# Machine-learning estimates for materials that may not exist

Q: What does ML-r²SCAN+rVV10 give for MoAl<sub>7</sub>Si<sub>16</sub>O<sub>40</sub>(O<sub>2</sub>)<sub>4</sub> [P1]?
A: The G-modulus is 39.7 GPa.

Q: What does ML-r²SCAN give for Ti<sub>3</sub>Be<sub>7</sub>Si<sub>2</sub> [C2/m]?
A: The compression modulus is 143 GPa.

Q: What does ML-r²SCAN give for SrMg<sub>8</sub>Al<sub>4</sub> (1 1 2) [I4/mmm]?
A: The E<sub>vac</sub> − E<sub>F</sub> is 3.63 eV.

Task: estimate the ML-r²SCAN with HSE06's shift result for Te-As-Ge-Sb glass (32 at.% As, 22 at.% Ge and 4 at.% Sb, balance Te) (remark: a learned potential made the glass; this method failed a lab check).
Answer: estimated Tauc band gap 0.61 eV

Q: What does ML-r²SCAN give for TlBi7Ge6O24 [Aem2]?
A: The isotopically pure average lattice thermal conductivity at 300 K (r2SCAN, BTE) is 0.95 W/m-K.

Task: estimate the ML-r²SCAN, quasi-harmonic to first order result for CaGeN<sub>2</sub> [Pna2<sub>1</sub>].
Answer: mean linear thermal expansion coefficient at 300 K from r2SCAN 5.6 ppm/°C

Q: What does ML-HSE06 give for KScO<sub>2</sub> [R-3m]?
A: The estimated VBM–CBM gap is 5.44 eV.

Q: What does ML-r²SCAN give for an isolated P solute atom in Co [Fm-3m]?
A: The dissolution energy from the elemental solute is -0.62 eV.

Q: What does ML-r²SCAN give for Na3PtGa3O8 [R-3m]?
A: The optical dielectric constant is 3.71.

Task: estimate the ML-r²SCAN, quasi-harmonic to first order result for MnCrGe<sub>2</sub> [P2<sub>1</sub>].
Answer: mean linear thermal expansion coefficient at 300 K from r2SCAN 21.6 ppm/°C

Q: What does ML-r²SCAN give for Co<sub>9</sub>Ge<sub>2</sub>Si (0 1 1) [Immm]?
A: The surface energy σ is 1.95 J m⁻².

Task: estimate the ML-r²SCAN result for Li2GeO3 [P-1].
Answer: hole effective mass 5.0 m₀

Q: What does ML-r²SCAN+U and HSE06 give for LiCoInF<sub>6</sub> [P4<sub>2</sub>nm]?
A: The optical dielectric constant is 2.22.

Task: estimate the ML-HSE06 result for InGa<sub>11</sub>S<sub>17</sub> [P6<sub>3</sub>/mmc].
Answer: optical dielectric constant 5.45

Task: estimate the ML-r²SCAN result for CaMg<sub>8</sub>Tc(WN<sub>2</sub>)<sub>10</sub> (01-16) [P-3m1].
Answer: E<sub>vac</sub> − E<sub>F</sub> 3.69 eV

Q: What does ML-r²SCAN give for Ag<sub>2</sub>HgSiOS<sub>3</sub> [Cm]?
A: The isotopically pure average lattice thermal conductivity at 300 K (r2SCAN, BTE) is 0.44 W/m-K.